Neural-network predictions for possibly hypothetical materials (not simulated directly):

Calculations on O2Co in P21, monoclinic with ML-HSE06 hybrid DFT yield a reflectance below the gap of 0.280.

Calculations on BaMg4Mn6O15 in Im-3m with ML-r2SCAN+U yield a resistivity times mean free path of 45.6 ×10⁻¹⁶ Ω m².

With ML-r2SCAN meta-GGA, we obtain for MgY2Sc in I-4m2, tetragonal a magnetic moment of 0.002 μB per atom.

Calculations on MgZrNb in P4/nmm, tetragonal with ML-r2SCAN meta-GGA yield an elastic constant (C13) of 54 GPa.

With ML-r2SCAN meta-GGA, we obtain for Nb4ZnPtGa2 in P-6m2, hexagonal an elastic constant (C33) of 302 GPa.

Calculations on BaCuScSeO2 in Cmcm, orthorhombic with ML-r2SCAN meta-GGA yield a total infrared intensity of 4420 km/mol.

With ML-r2SCAN+rVV10, we obtain for InSn2Sb3 in Immm a universal anisotropy index of 1.51.

With ML-r2SCAN meta-GGA, we obtain for Y4SiAsS2 in P2/m, monoclinic an elastic constant (C66) of 57.7 GPa.

With ML-HSE06 hybrid DFT, we obtain for ZnSb2F12 in P-1, triclinic an estimated band gap with spin-orbit coupling of 6.55 eV.

Calculations on Hf3Zr2Mn2Cr3Ir5 in P4mm with ML-r2SCAN meta-GGA yield a resistivity times mean free path along best axis of 20.9 ×10⁻¹⁶ Ω m².

With ML-r2SCAN+rVV10 shifted to the HSE06 gap, we obtain for BaCa2CdCl8 in P2/m, monoclinic a birefringence at long wavelengths of 0.0222.

Calculations on Rb2Pu3SbC2O16 in R-3m with ML-r2SCAN shifted to the HSE06 gap yield an efficiency of an ideal solar cell 0.5 μm thick by direct absorption of 2.8 %.

With ML-r2SCAN+rVV10, we obtain for ordered NdGdBr2.5Cl2.5 in Cm, monoclinic a highest phonon frequency of 273 cm-1.

Calculations on ordered Cd0.5Zn0.5Ga2O4 in R3m, rhombohedral with ML-r2SCAN shifted to the HSE06 gap yield an efficiency of an ideal solar cell 0.5 μm thick by direct absorption of 2.2 %.

Calculations on Mn4CoNb3 in I4/mcm, tetragonal with ML-DFT (PBEsol) yield a density of 9.02 g/cm³.

With ML-r2SCAN meta-GGA, we obtain for YZn10In in Pm, monoclinic a highest plasma frequency of 5.70 eV.

Calculations on PaN2 in Fm-3m with ML-r2SCAN meta-GGA yield a states at the Fermi level of 0.603 per eV per atom.

Calculations on NaYSiS4 in P21, monoclinic with ML-r2SCAN meta-GGA yield a largest longitudinal e of 0.53 C/m².

Calculations on CuZn13 in C2/m, monoclinic with ML-r2SCAN meta-GGA yield an interband ε2 (0.75 eV) of 83.

With ML-r2SCAN meta-GGA, we obtain for Gd4PdPt in P21/m, monoclinic a states at Fermi level with spin-orbit coupling of 0.82 per eV per atom.

Calculations on Ba2Zn3Ni4Se3O18 in P2/c, monoclinic with ML-r2SCAN meta-GGA yield an estimated least direct gap of 1.70 eV.

Calculations on La3Ho2Al6Ga8 in I4/mmm with ML-r2SCAN meta-GGA yield a mean sound speed of 3.03 km/s.

With ML-r2SCAN meta-GGA, we obtain for Rh2Hf5 in P63/mmc a colour CIELAB (L*) of 77.6.

Calculations on KMgHF2 in P4/mmm, tetragonal with ML-r2SCAN+rVV10 yield a distance to the next conduction band of 1.84 eV.